At the ML-r²SCAN with HSE06 band edges level, the interface between NiGa and ZnO(0001̄) (remark: this method failed a lab check) shows an electron Schottky barrier of -0.15 eV. At the ML-HSE06 hybrid DFT level, Tl₂CoSb₃S₄ (I4/mmm, #139) shows an estimated energy gap of 0.12 eV. According to ML-r²SCAN+rVV10, a single N ↔ O site swap in C₁₄Ga₈Cu₂N₆O (C2/c, #15) (charge: 0) has an antisite pair formation energy (nearby sites) of -0.29 eV. According to ML-r2SCAN meta-GGA, La3Ni4Ga2 (C2/m) has an E_form of -0.47 eV atom⁻¹. At the ML-r²SCAN+rVV10 level, the (112̄0) surface plane of Mg₂Be₄Si₃B₈C (P6̄m2, #187) shows an E_vac − EF of 4.23 eV. According to ML-r²SCAN with HSE06 band edges, vanadium at the Y position in La₃YO₆ (R3̄, #148) (in the growth that favours it most) (remark: further charges may be stable) has a ΔHf (EF = E_VBM + Eg/2) of 0.52 eV. At the ML-r2SCAN meta-GGA level, the (100) surface plane of Y₂Co₂MoO₈ (P2₁, #4) shows a surface energy per unit area of 1.04 J/m². According to ML-r²SCAN and r²SCAN+rVV10, PdSnSe₃ (C2/m, #12) has an electronic dielectric constant of 9.2. At the ML-r²SCAN, from the Fermi surface level, YAl2 (P-3m1) shows an average plasma frequency ωp of 4.14 eV. According to ML-RPBE, the (103) surface plane of LaRh₂Si₂ (I4/mmm, #139) has a CO adsorption energy (RPBE) of -1.33 eV. According to ML-r²SCAN with hybrid band edges, Mg₀.₇Al₀.₃O₁.₁₅ on an InAs substrate (remark: a learned potential made the glass; this method failed a lab check) has an electron injection barrier of 3.09 eV. At the ML-r2SCAN meta-GGA level, Hf3Ta on amorphous Al2O3 (remark: a learned potential made the glass) shows an unrelaxed work of adhesion of 3.98 J/m².